Output of a DFT surrogate for possibly hypothetical materials:

ML-r2SCAN run on Na3TaTe2Se2 (110) [Cmm2, #35] finished: ionization potential = 4.86 eV
ML-r2SCAN run on RbHoScAgS4 [Cm], (11-1) surface (remark: 4f levels left out) finished: ionization potential = 4.65 eV
ML-r2SCAN+rVV10 run on CsLaTe2 (10-14) [R-3m, #166] finished: ionization potential = 4.56 eV
ML-r2SCAN run on kotoite-type Cd3(BO3)2 (010) finished: ionization potential = 6.05 eV
ML-r2SCAN+rVV10 run on LaBi3S6 [P21/m], (101) surface finished: ionization potential = 5.62 eV
ML-r2SCAN run on Ca2Mg(NH2)6 (0001) [R-3, #148] finished: ionization potential = 4.35 eV
ML-r2SCAN+U run on SrSmCoO4 [P21], (10-1) surface (remark: 4f levels left out) finished: ionization potential = 4.69 eV
ML-r2SCAN+rVV10 run on Ba2PdH4 (100) [P2_1/c, #14] finished: ionization potential = 3.47 eV
ML-r2SCAN+rVV10 run on TlAlBr4 [P2/c], (010) surface finished: ionization potential = 7.18 eV
ML-r2SCAN run on AgCd2InSe4 (110) [Pmn2_1, #31] finished: ionization potential = 5.84 eV
ML-r2SCAN run on KCaAs (001) [P4/nmm, #129] finished: ionization potential = 2.58 eV
ML-r2SCAN+rVV10 run on Na4Sn3S8 [C2/c], (22-1) surface finished: ionization potential = 5.68 eV
ML-r2SCAN+rVV10 run on AgGa3P2Se2 (001) [P-4m2, #115] finished: ionization potential = 5.16 eV
ML-r2SCAN run on Y2Cr3As4Os5S18 [P-1], (001) surface finished: ionization potential = 4.95 eV
ML-r2SCAN+rVV10 run on C6O3Cl6 (120) [P2_12_12_1, #19] finished: ionization potential = 6.92 eV
ML-r2SCAN+rVV10 run on Hf6SbTe3N15 (2-1-16) [P-31c, #163] finished: ionization potential = 4.86 eV